Neural-network predictions for possibly hypothetical materials.

When Co2InAlO6 (space group C2/m) is calculated with ML-r²SCAN+U, the hole effective mass is 4.1 m_e.

When CsKGeSeS2 (space group C2/m) is calculated with ML-r²SCAN+rVV10, the hole effective mass is 2.09 m_e.

We ran ML-r2SCAN on NaCaTlSn (space group F-43m, No. 216) and found that its hole effective mass is 0.128 m_e.

When Li2BaZrF8 (space group I-4) is calculated with ML-r2SCAN, the hole effective mass is 18.6 m_e.

When Al<sub>2</sub>TcCl<sub>6</sub> (space group Fm-3m, No. 225) is calculated with ML-r²SCAN+rVV10, the hole effective mass is 3.4 m_e.

When CdGaIO<sub>6</sub> (space group P-31c, No. 163) is calculated with ML-r2SCAN, the hole effective mass is 5.2 m_e.

When Ba<sub>5</sub>In<sub>6</sub>Bi<sub>4</sub>Te<sub>10</sub>S<sub>10</sub> (space group P-4, No. 81) is calculated with ML-r²SCAN+rVV10, the hole effective mass is 1.62 m_e.

When RbCdClF<sub>2</sub> (space group P4mm, No. 99) is calculated with ML-r2SCAN, the hole effective mass is 2.04 m_e.

When Ag<sub>2</sub>H<sub>22</sub>C<sub>31</sub>N<sub>4</sub>O<sub>5</sub>F<sub>8</sub> (space group P-1, No. 2) is calculated with ML-r²SCAN+rVV10, the hole effective mass is 9.3 m_e.

We ran ML-r²SCAN+U on Sr2CaCr2O6 (space group P21) and found that its hole effective mass is 9.7 m_e.

When Ba4ZrSe6 (space group R-3c) (carriers: both) is calculated with ML-HSE06 with spin-orbit coupling where it matters, averaged at 300 K, over all directions, the direction-averaged hole mass from HSE06 is 1.14 m_e.

When DySc<sub>4</sub>V<sub>3</sub>O<sub>15</sub> (space group Cm, No. 8) is calculated with ML-r2SCAN, the hole effective mass is 4.9 m_e.